Estimated by a model fitted to DFT

{"compound": "3C-silicon carbide", "system": "migration of the Mn interstitial, charge state 0", "method": "estimated r²SCAN", "migration barrier [eV]": 2.38}
{"compound": "TiO2", "space_group": "I41/amd", "system": "Y migration by the interstitial mechanism, anatase, charge +3", "method": "ML-r²SCAN", "migration barrier [eV]": 1.24}
{"compound": "bixbyite indium oxide", "system": "migration of the Pd interstitial, charge state +3", "method": "ML-estimated HSE", "migration barrier [eV]": 1.36}
{"compound": "GaN", "space_group": "P63mc", "system": "Ag migration by the interstitial mechanism, wurtzite, charge +2", "method": "estimated HSE", "migration barrier [eV]": 0.88}
{"compound": "rhombohedral lithium tantalate", "system": "diffusion of the S_O-V_O complex, charge state 0", "method": "estimated r²SCAN", "migration barrier [eV]": 3.54}
{"compound": "wurtzite aluminum nitride", "system": "migration of the Mn interstitial, charge state +1", "method": "estimated r²SCAN", "migration barrier [eV]": 2.61}
{"compound": "rock salt tantalum carbide", "system": "diffusion of the Zn_C-V_C complex", "method": "estimated r²SCAN", "migration barrier [eV]": 3.97}
{"compound": "orthorhombic yttrium fluoride", "system": "migration of the N interstitial, charge state -1", "method": "ML-r²SCAN", "migration barrier [eV]": 0.89}